ML estimates for known or invented materials (not calculations).

Calculations on Ca4YTi3Sn4Pt4 (F-43m) with ML-r²SCAN yield an interband contribution to ε_2 at 1.25 eV of 14.5.

Calculations on VRh4Pt (#216) with ML-r²SCAN yield an interband contribution to ε_2 at 1.25 eV of 74.

Calculations on Sc5Mo4Ge6 (Immm) with ML-r²SCAN yield an interband contribution to ε_2 at 1.25 eV of 25.4.

With ML-r²SCAN, we obtain for Nb4RhPt (#65) an interband contribution to ε_2 at 1.25 eV of 43.9.

Calculations on Sc5Nb6V2AgMo2 (#12) with ML-r²SCAN yield an interband contribution to ε_2 at 1.25 eV of 39.3.

With ML-r²SCAN, we obtain for Rh3Zn2Ge (#65) an interband contribution to ε_2 at 1.25 eV of 21.2.

With ML-r²SCAN, we obtain for Y2PdPt3In2 (#2) an interband contribution to ε_2 at 1.25 eV of 25.4.

With ML-r²SCAN, we obtain for AgAu2Zn6 (#123) an interband contribution to ε_2 at 1.25 eV of 20.3.

With ML-r²SCAN, we obtain for Ag5Au (#189) an interband contribution to ε_2 at 1.25 eV of 4.18.

Calculations on Au5AgGa6 (Immm) with ML-r²SCAN yield an interband contribution to ε_2 at 1.25 eV of 37.4.

Calculations on BaPd4Si2 (#65) with ML-r²SCAN yield an interband contribution to ε_2 at 1.25 eV of 18.6.

With ML-r²SCAN, we obtain for MgW2Mo8 (#12) an interband contribution to ε_2 at 1.25 eV of 47.4.